# Output of a DFT surrogate (not simulated directly)

Ba3Sr9Bi4I4Br8 in P4/mmm, interstitial H by an ML model of the study of a defect (r2SCAN, against HSE06's band edges, with one trapped carrier's self-interaction removed) (remark: further charges may be stable) -> formation energy of the defect with the Fermi level at mid-gap, under growth conditions that favour it 1.03 eV
LuYGaSbO₇ in Imma, #74, interstitial H (Hᵢ) by an ML model of the study of a defect (r2SCAN, against HSE06's band edges) (remark: further charges may be stable) -> formation energy of the defect with the Fermi level at mid-gap, under growth conditions that favour it 0.60 eV
Rb₇Cu₃O₈ in P1, #1, substitutional K on the O site (KO), optimal growth conditions for forming the defect by ML-r2SCAN with HSE06 band edges (remark: further charges may be stable) -> formation energy ΔEf with the Fermi level at the center of the bandgap 1.95 eV
ScSbTe3 in R3m, Mg on Sc's site, in the growth that favours it most by ML-r2SCAN+rVV10 with HSE06 band edges (remark: further charges may be stable) -> formation energy ΔEf with the Fermi level at the center of the bandgap -0.27 eV
CaSnTe₂ in P-3m1, #164, interstitial O (Oᵢ) by an ML model of the study of a defect (r2SCAN, against HSE06's band edges) (remark: further charges may be stable) -> formation energy of the defect with the Fermi level at mid-gap, under growth conditions that favour it 1.13 eV
K₉DyEr₃SeF₁₉ in P-1, #2, substitutional Cl on the Se site (ClSe), optimal growth conditions for forming the defect by ML-r2SCAN with HSE06 band edges (remark: further charges may be stable) -> formation energy ΔEf with the Fermi level at the center of the bandgap -0.17 eV
Mg8Se7O in F-43m, interstitial O, in the growth that favours it most by ML-r2SCAN with HSE06 band edges (remark: further charges may be stable) -> formation energy ΔEf with the Fermi level at the center of the bandgap 2.02 eV
Mn₅Te₄Se in P3m1, #156, Te vacancy (VTe), optimal growth conditions for forming the defect by ML-r2SCAN+rVV10 with HSE06 band edges (remark: further charges may be stable) -> formation energy ΔEf with the Fermi level at the center of the bandgap 2.31 eV
BaCa₃Si₁₀O₆N₁₂ in P1, #1, Ba antisite on the N site (BaN) by an ML model of the study of a defect (r2SCAN, against HSE06's band edges, with one trapped carrier's self-interaction removed) (remark: further charges may be stable) -> formation energy of the defect with the Fermi level at mid-gap, under growth conditions that favour it 5.32 eV
Ba2SiO4 in Pnma, N on O's site, in the growth that favours it most by ML-r2SCAN with HSE06 band edges (remark: further charges may be stable) -> formation energy ΔEf with the Fermi level at the center of the bandgap 1.30 eV
KYMg₂S₄ in P-3m1, #164, interstitial Na (Naᵢ) by an ML model of the study of a defect (r2SCAN, against HSE06's band edges) (remark: further charges may be stable) -> formation energy of the defect with the Fermi level at mid-gap, under growth conditions that favour it 0.00 eV
barium titanium borate in P-31c, #163, interstitial H (Hᵢ), optimal growth conditions for forming the defect by ML-r2SCAN+rVV10 with HSE06 band edges (remark: further charges may be stable) -> formation energy ΔEf with the Fermi level at the center of the bandgap 0.23 eV